ML-r2SCAN with HSE06's shift gives amorphous 55.1TiO₂–17.4Ta₂O₅–15.9Bi₂O₃–11.6La₂O₃ (mol%) (remark: a learned potential made the glass; this method failed a lab check) a predicted Tauc band gap of 4.00 eV. ML-r2SCAN with HSE06's shift gives amorphous Ga₂₃Ge₂₅Se₅₂ (remark: a learned potential made the glass; this method failed a lab check) a predicted Tauc band gap of 1.12 eV. ML-r2SCAN with HSE06's shift predicts that amorphous Ir76Pb24 oxide (remark: a learned potential made the glass; this method failed a lab check) has a predicted Tauc band gap of 3.31 eV. ML-r2SCAN with HSE06's shift gives amorphous As50B50 oxide (remark: a learned potential made the glass; this method failed a lab check) a predicted Tauc band gap of 5.35 eV. ML-r2SCAN with HSE06's shift predicts that amorphous Si₀.₅₁Ca₀.₄₄Al₀.₀₅O₀.₃₄₁N₀.₇₉₆ (remark: a learned potential made the glass; this method failed a lab check) has a predicted Tauc band gap of 4.28 eV. ML-r2SCAN with HSE06's shift predicts that amorphous In56Sb44 oxide (remark: a learned potential made the glass; this method failed a lab check) has a predicted Tauc band gap of 2.38 eV. ML-r2SCAN with HSE06's shift predicts that amorphous 75.8BaO–24.2La₂O₃ (mol%) (remark: a learned potential made the glass; this method failed a lab check) has a predicted Tauc band gap of 3.97 eV. ML-r2SCAN with HSE06's shift predicts that amorphous TaN₁.₆₆₇ (remark: a learned potential made the glass; this method failed a lab check) has a predicted Tauc band gap of 3.07 eV. ML-r2SCAN with HSE06's shift gives amorphous Ge32In20Se48 (remark: a learned potential made the glass; this method failed a lab check) a predicted Tauc band gap of 0.59 eV. ML-r2SCAN with HSE06's shift predicts that amorphous 53TiO₂–30TeO₂–17MgO (mol%) (remark: a learned potential made the glass; this method failed a lab check) has a predicted Tauc band gap of 3.78 eV. ML-r2SCAN with HSE06's shift predicts that amorphous 68.4TiO₂–31.6La₂O₃ (mol%) (remark: a learned potential made the glass; this method failed a lab check) has a predicted Tauc band gap of 4.49 eV. ML-r2SCAN with HSE06's shift predicts that amorphous Hf50Ni29Al21 oxynitride with 32% N (remark: a learned potential made the glass; this method failed a lab check) has a predicted Tauc band gap of 3.49 eV. ML-r2SCAN with HSE06's shift predicts that amorphous 28.1Al₂O₃–27.2Bi₂O₃–20.2B₂O₃–24.6SiO₂ (mol%) (remark: a learned potential made the glass; this method failed a lab check) has a predicted Tauc band gap of 4.18 eV. ML-r2SCAN with HSE06's shift predicts that amorphous Si61Ca33Ti6 oxide (remark: a learned potential made the glass; this method failed a lab check) has a predicted Tauc band gap of 4.73 eV. ML-r2SCAN with HSE06's shift predicts that amorphous 78TiO₂–15.2Al₂O₃–6.7La₂O₃ (mol%) (remark: a learned potential made the glass; this method failed a lab check) has a predicted Tauc band gap of 4.19 eV. ML-r2SCAN with HSE06's shift gives amorphous Si46Y29Ca25 oxynitride with 24% N (remark: a learned potential made the glass; this method failed a lab check) a predicted Tauc band gap of 4.74 eV. ML-r2SCAN with HSE06's shift gives amorphous 71.2SiO₂–7.9Ga₂O₃–15.8HfO₂–5.1Nb₂O₅ (mol%) (remark: a learned potential made the glass; this method failed a lab check) a predicted Tauc band gap of 4.85 eV. ML-r2SCAN with HSE06's shift predicts that amorphous Zr62Al38 oxide (remark: a learned potential made the glass; this method failed a lab check) has a predicted Tauc band gap of 5.28 eV. ML-r2SCAN with HSE06's shift gives amorphous 63.9HfO₂–25.9Y₂O₃–10.2Al₂O₃ (mol%) (remark: a learned potential made the glass; this method failed a lab check) a predicted Tauc band gap of 5.57 eV. ML-r2SCAN with HSE06's shift gives amorphous Y52Hf48 oxynitride with 15% N (remark: a learned potential made the glass; this method failed a lab check) a predicted Tauc band gap of 4.04 eV. ML-r2SCAN with HSE06's shift predicts that amorphous Al33Co28Hf24Zr15 oxide (remark: a learned potential made the glass; this method failed a lab check) has a predicted Tauc band gap of 4.44 eV. ML-r2SCAN with HSE06's shift predicts that amorphous Si₀.₃₉Al₀.₃₅Ba₀.₁₆La₀.₁O₀.₈₄₁N₀.₅₁₆ (remark: a learned potential made the glass; this method failed a lab check) has a predicted Tauc band gap of 4.50 eV. ML-r2SCAN with HSE06's shift predicts that amorphous Ge8Te84Se8 (remark: a learned potential made the glass; this method failed a lab check) has a predicted Tauc band gap of 0.56 eV. ML-r2SCAN with HSE06's shift predicts that amorphous Ge₁₀Si₈Sb₈₂ (remark: a learned potential made the glass; this method failed a lab check) has a predicted Tauc band gap of 0.37 eV.